ML-HSE06 predicts that Lu2PuV2O10 [Pa-3] has a high-frequency dielectric constant ε∞ of 3.95.

ML-HSE06 gives the (011̄2) C₁₈H₂₄FeN₁₄O₆ surface [R3̄, rhombohedral] (from the bulk band edges) an IP of 6.03 eV.

ML-r²SCAN+rVV10 predicts that Li3CeY2Te6 [C2/m] (at 300 K) has an isotopically pure lattice thermal conductivity of 1.64 W/m-K.

ML-r²SCAN+rVV10 gives BL WCd₂Te₄ (remark: this method failed a lab check) an ideal work of separation of 0.306 J m-2.

ML-r²SCAN+rVV10 with HSE06 band edges gives hexagonal CdS(101̄0)/cubic GaN(100) a valence-band offset (CdS minus GaN) of 0.38 eV.

ML-r²SCAN with HSE06 band edges predicts that a NbB/diamond(110) stack (remark: this method failed a lab check) has an n-type barrier height of 4.34 eV.

ML-r²SCAN predicts that Ru in the Mo matrix (T = 400 K) has a free energy of grain boundary segregation of -0.99 eV.

ML-RPBE predicts that the (210) PdNiSi surface [Pnma, orthorhombic] has a RPBE ΔE_ads(*C) of 3.13 eV.

ML-r²SCAN+rVV10 predicts that glassy In₀.₅₄Zn₀.₄Ge₀.₀₆O₁.₃₃ (remark: a learned potential made the glass) has a per-atom formation energy of -1.69 eV atom⁻¹.

ML-r²SCAN predicts that ZrRhP [Pnma, orthorhombic] (remark: without LO-TO splitting) has a highest phonon wavenumber at q = 0 (without LO–TO splitting) of 372 1/cm.

ML-r²SCAN predicts that amorphous HfO2-Al2O3-ZrO2-SiO2 (28.1 mol% ZrO2, 21.1 mol% SiO2 and 17 mol% Al2O3, balance HfO2) (remark: a learned potential made the glass) has a static dielectric constant of 13.5.

ML-r²SCAN+rVV10 with HSE06 band edges predicts that a Mn atom occupying a Sc lattice site (Mn_Sc) in ScPSe₃S [P1̄, triclinic] (at the chemical potential limit most favorable to the defect) (remark: further charges may be stable) has a formation energy with the Fermi level at midgap of 0.43 eV.

ML-PBEsol predicts that WCrSi₄ [P4/mmm, tetragonal] has an elastic shear modulus of 193 GPa.

ML-r²SCAN gives ErCo₄B₄ [P4̄m2, tetragonal] an enthalpy of formation of -0.43 eV atom⁻¹.

ML-HSE06 predicts that Sr4VO6 [R-3c] has a high-frequency dielectric constant ε∞ of 3.87.

ML-r²SCAN gives crystalline Zn3TiN4 on amorphous ZrO2 with 2 O/nm² between them (remark: a learned potential made the glass; this method failed a lab check) an effective metal work function of 4.03 eV.

ML-r²SCAN gives I in the Cu matrix (T = 400 K) a free energy of grain boundary segregation of -1.32 eV.

ML-r²SCAN gives NaSr₆La₂Y₃O₁₈ [P1̄, triclinic] an average electron effective mass of 1.96 mₑ.

ML-RPBE predicts that the (111) surface of YMg2Zn3Ag8Au4 [F-43m] has a RPBE ΔE_ads(*N) of 0.74 eV.

ML-r²SCAN+rVV10 gives AcScGeSe [I-4m2] an estimated bandgap of 0.00 eV.

ML-r²SCAN predicts that the a-SiO₂/a-HfO₂ interface with P–Al oxide interlayer (cation ratio 75:25) (remark: a learned potential made the glass; this method failed a lab check; the HfO2 is largely crystalline) has a gate threshold voltage shift of -0.281 V.

ML-r²SCAN predicts that MnRh₃Ge₂ [P6₃/mmc, hexagonal] has a plasma frequency ωp of 4.34 eV.

an ML model of a learned potential predicts that amorphous Ge40As19Se41 has a dens. of 4.62 g/cc.

ML-HSE06 gives an In self-interstitial (Inᵢ) in FrIn₅Se₈ [P4̄2m, tetragonal] (remark: further charges may be stable) a transition level ε(1+/0) measured from the VBM of 1.78 eV.